BaZnF4 (I41/a), (112) surface, from the bulk band edges / ML-r²SCAN / ionization potential: 8.45 eV
triclinic ZnTaO4 (zinc tantalum oxide) (P-1), (10-1) face, from the bulk band edges / ML-HSE / ionization potential: 7.74 eV
cubic LiGaRh4O8 (lithium gallium rhodium oxide) (F-43m), (110) face, from the bulk band edges / ML-r²SCAN / ionization potential: 5.19 eV
triclinic CsRb2Si3P5 (P1), (011) face, from the bulk band edges / ML-r2SCAN+rVV10 / ionization potential: 3.42 eV
cubic CdMo2Se3S2 (Fm-3m), (100) face, from the bulk band edges / ML-r²SCAN / ionization potential: 5.27 eV
BeTe (F-43m), (110) surface, from the bulk band edges / ML-HSE / ionization potential: 5.67 eV
triclinic PtIn6Ga2N8 (platinum indium gallium nitride) (P1), (011) face, from the bulk band edges / ML-r²SCAN / ionization potential: 4.80 eV
spinel zinc aluminum selenide, (100) face, from the bulk band edges / ML-r²SCAN / ionization potential: 6.26 eV